| compound | space group | method | result |
|---|---|---|---|
| Cs3Zn3In3CF22 | P-1 | ML-r²SCAN | hole mass 12.1 m0 |
| O8 Sr2 Ti3 | Cmmm, No. 65 | ML-r²SCAN+U | hole mass 2.13 m0 |
| P2 Se6 Sr2 | P2$_1$/c, No. 14 | ML-HSE06 with spin-orbit coupling where it matters, averaged at 300 K, over all directions | ⟨m$_h$*⟩ (HSE06) 1.71 m0 |
| Al3O3(BO3) | Pm | ML-r²SCAN | hole mass 7.1 m0 |
| In1 O6 Ra2 Sb1 | Fm$\bar{3}$m, No. 225 | ML-r²SCAN | hole mass 2.45 m0 |
| Cl10 O1 Re2 Tl3 | I4/mmm, No. 139 | ML-r²SCAN+rVV10 | hole mass 4.2 m0 |
| Cr8 Ni2 O15 Sr1 | Cmc2$_1$, No. 36 | ML-r²SCAN+U | hole mass 17.6 m0 |
| Br1 H15 O1 Si13 | P$\bar{1}$, No. 2 | ML-r²SCAN+rVV10 | hole mass 3.6 m0 |